// LiCu6AsW3S14: ML-estimated electron affinity is 3.90 eV